Rough figures, taken from calculations and perturbed at random.

The short answer is that the approximate HSE06 hybrid DFT binding energy (energy released on pairing) for neutral defects for C on Ga's site next to a vacancy of Ga in wurtzite GaN (P63mc) is about 3.69 eV.
According to approximate HSE06 hybrid DFT, the binding energy (energy released on pairing) for neutral defects for O_i-F_i in zinc blende Si0.5Ge0.5 (F-43m, ordered alloy phase) (remark: F_i can rearrange into a lower defect) equals about 0.91 eV.
Property: binding energy (energy released on pairing) for neutral defects; system: Cl on S's site next to a vacancy of S in 2H-WS2 (P63/mmc); approximate HSE06 hybrid DFT value: about 0.67 eV.
In the approximate HSE06 hybrid DFT description of Si_Ge-Sb_Ge in Ge-I, the binding energy (energy released on pairing) for neutral defects is -0.03 eV.
Method: approximate HSE06 hybrid DFT; property: binding energy (energy released on pairing) for neutral defects; structure: In on Hf's site next to interstitial H in monoclinic HfO2 (P21/c); value: about 5.0 eV.
For Si_La-F_O in hexagonal La2O3 (remark: a level of F_O(0) may be missing), the approximate HSE06 hybrid DFT binding energy (energy released on pairing) for neutral defects is 0.41 eV.
The binding energy (energy released on pairing) for neutral defects for In_Hf-In_Hf in baddeleyite-type HfO2, according to approximate HSE06 hybrid DFT, is about 1.08 eV.
